The ML-estimated volume per atom of LiInH9C2N takes the value 10.19 Å³.
In the case of KVF4, the room-temperature ML-estimated volume per atom is 14.64 Å³ per atom.
- H3Si6Se4O3Cl: ML-estimated atomic volume ~ 20 Å^3
Recall that the ML-estimated volume per atom of KBaMoCl7 is 26 Å³.
H19BrO20 has an ML-estimated volume per atom of 9.26 Å³/atom at room temperature.